Estimates for ideal, clean interfaces

With estimated r2SCAN+rVV10, we obtain for Tm(0001) (P6_3/mmc)/YSi2(103) (I4_1/amd) an ideal work of separation of 2.57 J/m².
With estimated r2SCAN+rVV10, we obtain for I-42d CdSnAs2(100) on I-4 ZnAl2Te4(100) an ideal work of separation of 1.26 J/m².
Calculations on Co2B(110) (I4/mcm)/WC(10-10) (P-6m2) with estimated r2SCAN+rVV10 yield an ideal work of separation of 5.33 J/m².
Calculations on Pm-3m PdCu3(110) on F-43m YNiBi(110) with estimated r2SCAN+rVV10 (remark: this method failed a lab check: work of separation) yield an ideal work of separation of 2.67 J/m².
With estimated r2SCAN+rVV10, we obtain for Fe(110) (Im-3m)/ZrIr3(100) (Pm-3m) an ideal work of separation of 5.02 J/m².
With estimated r2SCAN+rVV10, we obtain for Ta2Ni(110) (I4/mcm)/Y6WO12(11-20) (R-3) (remark: this method failed a lab check: work of separation) an ideal work of separation of 2.27 J/m².
Calculations on ScPt3(100) (Pm-3m)/Ga(001) (Cmce) with estimated r2SCAN+rVV10 yield an ideal work of separation of 3.74 J/m².
With estimated r2SCAN+rVV10, we obtain for Li3Sb(110) (Fm-3m)/Pr2O2Se(01-11) (P-3m1) an ideal work of separation of 0.74 J/m².